Estimated by a model fitted to DFT

## ferroelectric orthorhombic hafnium oxide, scandium-nitrogen pair (Sc_Hf–N_O)
surrogate HSE06 results
E_bind for (N_O–Sc_Hf) (q = +3) formed from N_O (q = +4) + Sc_Hf (q = -1) (positive means attraction): 1.38 eV

## 3C-SiC (F-43m), Cl on C's site next to Ta on Si's site
estimated HSE06 results
remark: shallow levels aren't counted
(3+/2+) defect level above the top of the valence band: 0.97 eV